Machine-learning estimates, not calculations

formula; method; work of separation [J/m²]
cubic SmRh(100) with a tetragonal Nb5Si3(100) overlayer; surrogate r2SCAN+rVV10; 4.43